Estimates, from a fitted model

ML-estimated Hill shear modulus [GPa]:
K₂O₇SrTb₂ 36.8
RuN [P-6m2] 137
Ti₂BS 110
DyTiO3Br 39.5
Heusler MnSiNi₂ 48.5
NbZnB4 160
La2CrSe6 27.4
Co4Sb5.92Ge6.08 60